# Neural-network predictions for possibly hypothetical materials

When a film of Ba3TiS5(001) on SrTiO3(100) is calculated with ML-r2SCAN+rVV10 with HSE06 band edges, the valence band offset Ev(Ba3TiS5) − Ev(SrTiO3) is 2.75 eV.

We ran an ML model of a dielectric-dependent hybrid with spin–orbit coupling on K0.5Na0.5TaO3/La0.5Y0.5ScO3 (substrate: KTaO3(001)) (remark: this method failed a lab check) and found that its valence band offset Ev(K0.5Na0.5TaO3) − Ev(La0.5Y0.5ScO3) is -0.08 eV.

We ran ML-r2SCAN meta-GGA on NdAu3F12 in R-3c and found that its high-frequency dielectric constant is 2.61.

When K3RbCd4O6 in R-3m is calculated with ML-r2SCAN meta-GGA, the elastic shear modulus is 25.7 GPa.

We ran ML-HSE06 with spin-orbit coupling where it matters, over all directions on Er4(P2O7)3 in C2 (carriers: electrons) and found that its electron effective mass is 0.54 m₀.

We ran ML-r2SCAN meta-GGA on V2CoNi in P2/m and found that its incompressibility is 203 GPa.

When the point defect V_Co^× in SrCo2Ge2 in I4/mmm (Co-rich) is calculated with ML-r2SCAN meta-GGA, the ΔEf is 0.75 eV.

We ran an ML model of a dielectric-dependent hybrid with spin–orbit coupling on YLuO3/Sr0.5Pb0.5TiO3 (substrate: YLuO3(001)) (remark: this method failed a lab check) and found that its conduction band offset Ec(Sr0.5Pb0.5TiO3) − Ec(YLuO3) is -3.22 eV.

When the point defect Al_P in Ca3Al2P4 in C2/c is calculated with ML-DD-RSH-CAM (remark: further charges may be stable), the (−1/0) defect level above the top of the valence band is 1.03 eV.

We ran ML-r2SCAN meta-GGA on Ti3Tl on amorphous ZrO2 (remark: a learned potential made the glass) and found that its work of separation W_sep without relaxation is 2.99 J/m².

We ran ML-r2SCAN+rVV10 with HSE06 band edges on a Ta(110)/CaNb2O6(100) Schottky contact, lattice match 2 (remark: this method failed a lab check) and found that its Schottky barrier Φn is 0.89 eV.

We ran ML-r2SCAN+rVV10 with HSE06 band edges on a Re(0001)/CaPtF6(01-12) Schottky contact (remark: this method failed a lab check) and found that its Schottky barrier Φn is 1.28 eV.

When amorphous Si0.95Mg0.05O0.37N1.053 is calculated with ML-r2SCAN meta-GGA (remark: a learned potential made the glass), the static dielectric constant ε0 is 7.7.

When Na2HfTeO6 in P21/c is calculated with ML-r2SCAN meta-GGA, the low-frequency dielectric constant is 17.6.

When Sc3ZrPt4 in I4/mmm is calculated with ML-r2SCAN meta-GGA, the intraband plasma frequency is 6.27 eV.

We ran ML-r2SCAN meta-GGA on amorphous (ZnO)0.9(SiO2)0.1 (remark: a learned potential made the glass) and found that its static dielectric constant ε0 is 11.3.

When Sr4OSe3 in P-43m is calculated with ML-r2SCAN meta-GGA, the elastic shear modulus is 11.1 GPa.

When CuC8H16S4Br in I4 is calculated with ML-r2SCAN+rVV10, the effective mass (holes) is 19.2 m₀.

We ran ML-r2SCAN+rVV10 on Pm-3m TbHg(100) on Fm-3m NaF(100) (remark: this method failed a lab check) and found that its ideal work of separation is 0.59 J/m².

When Be3HgTe4 in I-42m is calculated with ML-r2SCAN meta-GGA, the electronic part of the relative permittivity at the r²SCAN level is 8.0.

When amorphous Sb46As21Sn11Se22 is calculated with ML-r2SCAN+rVV10 (remark: a learned potential made the glass), the density (d) is 5.81 g/cm^3.

We ran ML-r2SCAN+rVV10 with HSE06 band edges on the point defect V_Br in K3GdBr3Cl3 in R3 (remark: further charges may be stable) and found that its (−1/0) defect level above the top of the valence band is 5.12 eV.

When the point defect V_O in AcDyBi4I2O8 in C2/m is calculated with ML-HSE06 hybrid DFT (remark: further charges may be stable; 4f levels left out), the (−1/0) defect level above the top of the valence band is 2.29 eV.

When amorphous Ti25N75 (at.%) is calculated with ML-r2SCAN meta-GGA (remark: a learned potential made the glass), the E_form is -0.97 eV per atom.